# Values estimated by a neural network for materials that may not exist (not calculations)

[ML-r²SCAN] melt-quenched amorphous nickel-tantalum (76 at.% Ni and 24 at.% Ta) (remark: a learned potential made the glass; the modulus is about 15% above a fully relaxed glass's): Young's modulus of elasticity = 144 GPa
[ML-r²SCAN+rVV10] melt-quenched amorphous hafnium-germanium-antimony (78 at.% Hf, 13 at.% Ge and 9 at.% Sb) (remark: a learned potential made the glass): Young's modulus of elasticity = 109 GPa
[ML-r²SCAN+rVV10] glassy Si₂₅Sn₈.₃O₆₆.₇ (remark: a learned potential made the glass): Young's modulus of elasticity = 68 GPa
[ML-r²SCAN+rVV10] glassy In₂₄.₇Sn₈.₄W₃.₃O₆₃.₆ (remark: a learned potential made the glass): Young's modulus of elasticity = 105 GPa
[ML-r²SCAN] amorphous P81N19 (remark: a learned potential made the glass; the modulus is about 15% above a fully relaxed glass's): Young's modulus of elasticity = 52.1 GPa
[ML-r²SCAN] amorphous Fe56Zr21Ni13Cr10 (remark: a learned potential made the glass; the modulus is about 15% above a fully relaxed glass's): Young's modulus of elasticity = 112 GPa
[ML-r²SCAN+rVV10] glassy silicon-arsenic-selenium (19 at.% Si, 27 at.% As and 54 at.% Se) (remark: a learned potential made the glass): Young's modulus of elasticity = 14.3 GPa
[ML-r²SCAN+rVV10] amorphous B68Si15Ti10Ge7 oxide (remark: a learned potential made the glass): Young's modulus of elasticity = 34.8 GPa